Surrogate-model predictions

{"compound": "Pm-3m LaMg(100) on Pm-3m YbIn(100)", "method": "ML-r2SCAN+rVV10", "work per unit area to separate the interface into two free surfaces [J m⁻²]": 2.1}
{"compound": "Pd2Ge(10-10)/lanthanum vanadate (001) interface", "method": "ML-r2SCAN+rVV10", "remark": "this method failed a lab check: work of separation", "work per unit area to separate the interface into two free surfaces [J m⁻²]": 0.9}
{"compound": "Pd2B(110)/barium zinc oxysulfide (110) interface", "method": "ML-r2SCAN+rVV10", "remark": "this method failed a lab check: work of separation", "work per unit area to separate the interface into two free surfaces [J m⁻²]": 1.6}
{"compound": "B13C2(01-12)/Co2MnGa(110) interface", "method": "ML-r2SCAN+rVV10", "work per unit area to separate the interface into two free surfaces [J m⁻²]": 3.8}
{"compound": "ZrRh3(111)/YCu5(10-10) interface", "method": "ML-r2SCAN+rVV10", "work per unit area to separate the interface into two free surfaces [J m⁻²]": 3.7}
{"compound": "Al(111) on Ga2O3(010) (β-gallia structure)", "method": "ML-r2SCAN+rVV10", "remark": "this method failed a lab check: a work of adhesion's change between two substrates", "reversible work per unit area to separate the interface into two free surfaces [J m⁻²]": 2.2}
{"compound": "yttrium(0001) coating on yttrium tantalate (−111)", "method": "ML-r2SCAN+rVV10", "remark": "this method failed a lab check: a work of adhesion's change between two substrates", "reversible work per unit area to separate the interface into two free surfaces [J m⁻²]": 1.9}
{"compound": "Pm-3m Cu3Au(100) on Cmcm CaPtO3(110)", "method": "ML-r2SCAN+rVV10", "remark": "this method failed a lab check: work of separation", "work per unit area to separate the interface into two free surfaces [J m⁻²]": 2.8}
{"compound": "tungsten disilicide (101)/dysprosium(0001) interface", "method": "ML-r2SCAN+rVV10", "work per unit area to separate the interface into two free surfaces [J m⁻²]": 3.7}
{"compound": "V3B4(110)/PdP2O6(010) interface", "method": "ML-r2SCAN+rVV10", "remark": "this method failed a lab check: work of separation", "work per unit area to separate the interface into two free surfaces [J m⁻²]": 1.4}
{"compound": "lithium bromide (100)/praseodymium aluminate (01-12) interface", "method": "ML-r2SCAN+rVV10", "work per unit area to separate the interface into two free surfaces [J m⁻²]": 0.8}
{"compound": "Pnnm CrB4(101) on P63/mcm Hf5Ge3(10-10)", "method": "ML-r2SCAN+rVV10", "work per unit area to separate the interface into two free surfaces [J m⁻²]": 4.2}
{"compound": "Pnma TiSi(001) on Cmcm Zr3AlN(010)", "method": "ML-r2SCAN+rVV10", "work per unit area to separate the interface into two free surfaces [J m⁻²]": 3}
{"compound": "I-4 InPS4(100) on Pnma BeAl2O4(100)", "method": "ML-r2SCAN+rVV10", "work per unit area to separate the interface into two free surfaces [J m⁻²]": 0.6}
{"compound": "Imm2 SrSi6N8(100) on Pnma Ca2Sn(100)", "method": "ML-r2SCAN+rVV10", "work per unit area to separate the interface into two free surfaces [J m⁻²]": 1.9}
{"compound": "rhodium(100)/aluminum arsenide (111)B interface", "method": "ML-r2SCAN+rVV10", "remark": "this method failed a lab check: work of separation", "work per unit area to separate the interface into two free surfaces [J m⁻²]": 3.8}
{"compound": "Fm-3m Ag(100) on Fd-3m LaMg2(100)", "method": "ML-r2SCAN+rVV10", "work per unit area to separate the interface into two free surfaces [J m⁻²]": 1.8}
{"compound": "I4/mcm CoSn2(100) on Fd-3m LaRh2(111)", "method": "ML-r2SCAN+rVV10", "work per unit area to separate the interface into two free surfaces [J m⁻²]": 2.4}
{"compound": "potassium(110)/hafnium monosilicide (110) interface", "method": "ML-r2SCAN+rVV10", "work per unit area to separate the interface into two free surfaces [J m⁻²]": 0.9}
{"compound": "Ti3O(0001)/LaPd3(111) interface", "method": "ML-r2SCAN+rVV10", "work per unit area to separate the interface into two free surfaces [J m⁻²]": 3.8}
{"compound": "Pm-3m TmIn3(100) on Pnma BaCl2(100)", "method": "ML-r2SCAN+rVV10", "remark": "this method failed a lab check: work of separation", "work per unit area to separate the interface into two free surfaces [J m⁻²]": 0.8}
{"compound": "Ir3Ge7(100)/vanadium(100) interface", "method": "ML-r2SCAN+rVV10", "work per unit area to separate the interface into two free surfaces [J m⁻²]": 3.9}
{"compound": "tantalum phosphide (101)/gold(100) interface", "method": "ML-r2SCAN+rVV10", "work per unit area to separate the interface into two free surfaces [J m⁻²]": 2.8}
{"compound": "silver(111)/dicalcium silicide (011) interface", "method": "ML-r2SCAN+rVV10", "remark": "this method failed a lab check: work of separation", "work per unit area to separate the interface into two free surfaces [J m⁻²]": 1.4}
{"compound": "titanium(0001)/sodium magnesium fluoride (001) interface", "method": "ML-r2SCAN+rVV10", "remark": "this method failed a lab check: work of separation", "work per unit area to separate the interface into two free surfaces [J m⁻²]": 1.1}
{"compound": "BaAg5(0001)/fcc cobalt(111) interface", "method": "ML-r2SCAN+rVV10", "work per unit area to separate the interface into two free surfaces [J m⁻²]": 2.4}
{"compound": "Fm-3m La(111) on R-3m RbNdS2(10-11)", "method": "ML-r2SCAN+rVV10", "remark": "this method failed a lab check: work of separation", "work per unit area to separate the interface into two free surfaces [J m⁻²]": 0.8}
{"compound": "RbO(001)/potassium magnesium hydride (100) interface", "method": "ML-r2SCAN+rVV10", "work per unit area to separate the interface into two free surfaces [J m⁻²]": 0.2}
{"compound": "palladium(111)/erbium arsenide (100) interface", "method": "ML-r2SCAN+rVV10", "work per unit area to separate the interface into two free surfaces [J m⁻²]": 2.8}
{"compound": "Pm-3m TbHg(111) on Pnma YAlO3(110)", "method": "ML-r2SCAN+rVV10", "remark": "this method failed a lab check: work of separation", "work per unit area to separate the interface into two free surfaces [J m⁻²]": 1.9}
{"compound": "P212121 Ag2GeO3(001) on P4/mbm KAlF4(001)", "method": "ML-r2SCAN+rVV10", "work per unit area to separate the interface into two free surfaces [J m⁻²]": 0.2}
{"compound": "Pnma IrSi(011) on Pm-3m YbIn(100)", "method": "ML-r2SCAN+rVV10", "work per unit area to separate the interface into two free surfaces [J m⁻²]": 2.6}